Machine-learning estimates, not calculations

Formula  Space group  Case  Functional  Stabilization energy of the pair in N_O(-1) + Ni_i(-2) → N_O–Ni_i(-3) [eV]
HfO2  Pca21  N_O-Ni_i pair  estimated HSE06  0.07